Machine-learning estimates, not calculations

{"compound": "4H-SiC", "system": "As_C-Bi_C pair", "method": "ML-estimated HSE06", "binding energy (positive if they attract) (As_C(+1) + Bi_C(+1) → As_C–Bi_C(+2)) [eV]": -0.56}
{"compound": "monoclinic HfO2", "space_group": "P21/c", "system": "beryllium atom occupying a hafnium site next to calcium on the hafnium site", "method": "surrogate HSE06", "remark": "shallow levels aren't counted", "E(0/-1) − E_VBM [eV]": 1.3}
{"compound": "β-Ga2O3", "system": "Cl on O's site next to W on Ga's site", "method": "surrogate HSE06", "remark": "shallow levels aren't counted", "transition level above valence band (+4/+3) [eV]": 1.45}
{"compound": "rhombohedral LaAlO3", "system": "Lu replacing an Al atom beside C at an O site", "method": "estimated HSE06", "binding energy for all-neutral constituents [eV]": 0.35}
{"compound": "cubic GaP", "system": "N at a P site paired with interstitial Cl", "method": "surrogate HSE06", "pair binding energy (N_P(0) + Cl_i(0) → N_P–Cl_i(0)) [eV]": 0.65}
{"compound": "MgO", "space_group": "Fm-3m", "system": "Te hopping via vacancies, rock-salt, on O's site, paired with a vacancy of O, charge +2", "method": "estimated r2SCAN", "diffusion barrier [eV]": 3.24}
{"compound": "cuprite Cu2O", "system": "Ge_i, q = +2", "method": "ML-estimated r2SCAN", "kinetic barrier to long-range diffusion [eV]": 0.52}
{"compound": "corundum (Al2O3)", "system": "1NN complex of the Zr_Al substitutional defect with B substituting for Al", "method": "ML-estimated HSE06", "remark": "shallow levels aren't counted", "transition level above valence band (0/-1) [eV]": 6.34}
{"compound": "rutile SnO2", "space_group": "P42/mnm", "system": "complex of Ag in place of one Sn atom and a F atom occupying an O site", "method": "ML-estimated HSE06", "binding energy of the complex formed via Ag_Sn(-2) + F_O(+1) → Ag_Sn–F_O(-1) [eV]": 1.61}
{"compound": "α-quartz SiO2", "space_group": "P3221", "system": "Na_Si-Sn_Si pair", "method": "ML-predicted HSE06", "remark": "shallow levels aren't counted", "transition level above valence band (+1/0) [eV]": 1.63}
{"compound": "HfZrO4", "space_group": "Pc", "system": "In_Hf-Mg_Hf complex, an ordered alloy", "method": "ML-HSE06", "remark": "shallow levels aren't counted", "location of ε(-1/-3) above the valence band edge [eV]": 1.53}
{"compound": "beta-Si3N4", "system": "vacancy of Si next to interstitial Li", "method": "estimated HSE06", "remark": "shallow levels aren't counted", "transition level above valence band (0/-1) [eV]": 0.83}
{"compound": "In0.5Ga0.5As, with In and Ga in alternate (001) planes (the real alloy is mostly random)", "system": "W_Ga-H_i complex", "method": "ML-HSE06", "remark": "shallow levels aren't counted", "transition level above valence band (+1/0) [eV]": 0.51}
{"compound": "2H-WS2", "space_group": "P63/mmc", "system": "Nb on W's site next to Ta on W's site", "method": "estimated HSE06", "remark": "shallow levels aren't counted", "depth of the -1/-2 level below the CBM [eV]": 1.13}
{"compound": "anatase TiO2", "space_group": "I41/amd", "system": "N_i defect directly beside Cr at an interstitial site", "method": "ML-HSE06", "binding energy with pair and constituents neutral [eV]": 1.83}
{"compound": "Y2O3", "space_group": "Ia-3", "system": "-2 state of vacancy-mediated Mn_Y (V_Y partner), bixbyite", "method": "estimated HSE06", "energy barrier for diffusion (excluding formation) [eV]": 2.55}
{"compound": "monoclinic ZrO2", "system": "1NN complex of N substituting for O with a single Li atom replacing Zr", "method": "ML-predicted HSE06", "remark": "shallow levels aren't counted", "transition level below conduction band (+5/+4) [eV]": 4.72}
{"compound": "wurtzite GaN", "system": "nearest-neighbor pair of a Zr_Ga substitution and Al on the Ga site", "method": "ML-predicted HSE06", "binding energy (positive if they attract) (Fermi level at the conduction band's bottom) [eV]": 0.01}
{"compound": "bixbyite In2O3", "system": "interstitially diffusing Se with charge +2", "method": "ML-predicted r2SCAN", "energy barrier for diffusion (excluding formation) [eV]": 1.36}
{"compound": "silicon", "system": "Co interstitial immediately neighbouring C substituting for Si", "method": "ML-HSE06", "binding energy (positive if they attract) (Fermi level at the valence band's top) [eV]": -0.11}
{"compound": "SiGe, ordered as zinc blende (the real alloy is random)", "system": "C atom occupying a Ge site paired with the Si vacancy", "method": "ML-HSE06", "binding energy for E_F pinned at the conduction band's bottom [eV]": 0.3}
{"compound": "zinc-blende GaAs", "space_group": "F-43m", "system": "Te occupying one As site directly beside O at an interstitial site", "method": "ML-predicted HSE06", "binding energy (positive if they attract) (Fermi level at mid-gap) [eV]": 0.05}
{"compound": "crystalline InGaZnO4, with Ga and Zn ordered in rows", "system": "Li substituting for Zn and a single Ca atom replacing Zn on neighbouring sites", "method": "surrogate HSE06", "complex binding energy for total charge -1 [eV]": 0.08}
{"compound": "InP", "system": "0 state of the interstitial He atom, zinc-blende", "method": "ML-predicted r2SCAN", "migration barrier [eV]": 0.8}
{"compound": "AlAs", "space_group": "F-43m", "system": "mobile interstitial P, q = 0, zinc-blende", "method": "ML-estimated HSE06", "migration energy [eV]": 1.09}
{"compound": "YF3", "space_group": "Pnma", "system": "B migration by the interstitial mechanism, orthorhombic, charge -1", "method": "estimated HSE06", "hopping barrier for long-range diffusion [eV]": 1.14}
{"compound": "hexagonal La2O3", "space_group": "P-3m1", "system": "nearest-neighbour configuration of Y at a site normally held by La and the Re-on-La substitution", "method": "estimated HSE06", "remark": "shallow levels aren't counted", "thermodynamic +3/+2 level above the valence band [eV]": 1.81}
{"compound": "AlN", "system": "vacancy-mediated Se_N (V_N partner) carrying total charge +2, wurtzite", "method": "estimated r2SCAN", "long-range migration barrier [eV]": 4.89}
{"compound": "wurtzite ZnO", "space_group": "P63mc", "system": "Mo_Zn-Si_O pair", "method": "ML-estimated HSE06", "fixed-charge binding energy (q = 0) [eV]": 0.86}
{"compound": "α-Ge", "system": "nearest-neighbor pair of a missing Ge atom and Zn in place of one Ge atom", "method": "ML-HSE06", "remark": "shallow levels aren't counted", "0/-1 level relative to the VBM [eV]": 0.06}
{"compound": "zinc-blende ZnS", "space_group": "F-43m", "system": "single Zn vacancy adjacent to one Si atom in place of a host S atom", "method": "ML-estimated HSE06", "binding energy when E_F lies at mid-gap [eV]": 0.94}
{"compound": "rutile GeO2", "system": "Zn substituting for Ge adjacent to the F_i defect", "method": "ML-HSE06", "binding energy (positive if they attract) (between neutral defects) [eV]": 1.04}